AgBiS2 (C2/c) by ML-r2SCAN+rVV10 and r2SCAN → mean longitudinal optical phonon energy 24 meV
F6LaNaRb2 (No. 87) by ML-DFT (r2SCAN) → mean longitudinal optical phonon energy 33 meV
LaNa2BiO2S2 (P4mm) by ML-DFT (r2SCAN) → mean longitudinal optical phonon energy 36 meV
Rh4S8Sn (No. 216) by ML-DFT (r2SCAN) → mean longitudinal optical phonon energy 29 meV
Li2GeS3 (P-1) by ML-r2SCAN+rVV10 and r2SCAN → mean longitudinal optical phonon energy 43 meV
NiO6S2 (No. 14) by ML-r2SCAN+U → mean longitudinal optical phonon energy 69 meV
Ca3GeO (No. 74) by ML-r2SCAN+rVV10 and r2SCAN → mean longitudinal optical phonon energy 32 meV
Bi5S12Sb3 (No. 146) by ML-r2SCAN+rVV10 and r2SCAN → mean longitudinal optical phonon energy 26 meV
CaCsO3Tl (No. 63) by ML-DFT (r2SCAN) → mean longitudinal optical phonon energy 45 meV
Be2Zn4P2CO13 (P-3c1) by ML-DFT (r2SCAN) → mean longitudinal optical phonon energy 66 meV
Li3O3Sb (No. 33) by ML-DFT (r2SCAN) → mean longitudinal optical phonon energy 69 meV
La8Mo7O36W (No. 60) by ML-DFT (r2SCAN) → mean longitudinal optical phonon energy 51 meV
PtGeO4 (C2/m) by ML-r2SCAN+rVV10 and r2SCAN → mean longitudinal optical phonon energy 72 meV
S6Se2Ti (No. 43) by ML-DFT (r2SCAN) → mean longitudinal optical phonon energy 29 meV
Fe3H20Mg5 (No. 15) by ML-DFT (r2SCAN) → mean longitudinal optical phonon energy 52 meV
TmNiSb (F-43m) by ML-DFT (r2SCAN) → mean longitudinal optical phonon energy 24 meV
PuS3Tl2 (No. 11) by ML-r2SCAN+rVV10 and r2SCAN → mean longitudinal optical phonon energy 23 meV
O6Se2Zn (No. 14) by ML-r2SCAN+U → mean longitudinal optical phonon energy 54 meV
LuO3Y (No. 148) by ML-DFT (r2SCAN) → mean longitudinal optical phonon energy 72 meV
ErLiS4Si (No. 19) by ML-r2SCAN+rVV10 and r2SCAN → mean longitudinal optical phonon energy 36 meV
Ba2CaN4W (No. 31) by ML-DFT (r2SCAN) → mean longitudinal optical phonon energy 45 meV
N3PSr2 (No. 64) by ML-DFT (r2SCAN) → mean longitudinal optical phonon energy 61 meV
AsCrS3 (No. 29) by ML-r2SCAN+rVV10 and r2SCAN → mean longitudinal optical phonon energy 33 meV
Li2S3Sn (No. 15) by ML-DFT (r2SCAN) → mean longitudinal optical phonon energy 42 meV